Surrogate-model predictions (not first-principles results):

Pm-3m ScAl3(111) on F-43m CdTe(110) / ML-r2SCAN+rVV10 with HSE06 band edges (remark: this method failed a lab check) / hole injection barrier: 1.23 eV
cubic LiZn(110)/cubic Ho2O3(110) / ML-r2SCAN+rVV10 with HSE06 band edges (remark: this method failed a lab check; 4f levels left out) / hole injection barrier: 4.05 eV
P63/mmc Ru(10-10) on P42/nmc Zn3P2(001) / ML-r2SCAN+rVV10 with HSE06 band edges (remark: this method failed a lab check) / hole injection barrier: 0.42 eV
monoclinic Pd5B2(100)/thortveitite-type In2Si2O7(110) / ML-r2SCAN+rVV10 with HSE06 band edges (remark: this method failed a lab check) / hole injection barrier: 3.90 eV
orthorhombic Ir2Si(010)/orthorhombic BaMgF4(010) / ML-r2SCAN+rVV10 with HSE06 band edges (remark: this method failed a lab check) / hole injection barrier: 5.88 eV
orthorhombic Hf3AlN(001)/perovskite CaSnO3(100) / ML-r2SCAN+rVV10 with HSE06 band edges (remark: this method failed a lab check) / hole injection barrier: 4.37 eV
monoclinic TaSb2(20-1)/ferroelectric orthorhombic ZrO2(110) / ML-r2SCAN+rVV10 with HSE06 band edges (remark: this method failed a lab check) / hole injection barrier: 3.47 eV
CrB-type NiB(010)/cubic IrP3(100) / ML-r2SCAN+rVV10 with HSE06 band edges (remark: this method failed a lab check) / hole injection barrier: -0.37 eV